Surrogate-model predictions

At the surrogate r2SCAN+rVV10 level, P6/mmm LaCu2(10-11) on P63/mmc Ti3AlC2(0001) shows a work of separation of 3.02 J/m2.